# Output of a DFT surrogate for known or invented materials

SmRhSe3 in Pnma, #62, (001) facet / ML-RPBE / DFT (RPBE) adsorption energy for O* 1.04 eV
Ni2B/AlGaAs2(001) Schottky junction / ML-r2SCAN with HSE06 band edges (remark: this method failed a lab check) / electron injection barrier 0.97 eV